| Crystal | Method | Remark | Result |
|---|---|---|---|
| amorphous Si64Zn24Zr12 oxynitride with 38% N | ML-r2SCAN+rVV10 | a learned potential made the glass | density 3.55 g/cm³ |
| ScCa/HfSiO4 stack | ML-r2SCAN | a learned potential made the glass | unrelaxed work of separation 2.98 J/m² |